Machine-learning estimates, not calculations

Task: estimate the ML-DFT-r2SCAN result for diffusion of interstitial molybdenum in alumina (Al2O3) (space group C2/m) (θ-phase, q = +4).
Answer: migration barrier 1.69 eV

Q: What does ML-predicted DFT-HSE06 give for the copper–arsenic complex (Cu_C–As_C) in 4H-silicon carbide?
A: The binding energy (positive if they attract) (As_C(+1) + Cu_C(-3) → As_C–Cu_C(-2)) is 1.05 eV.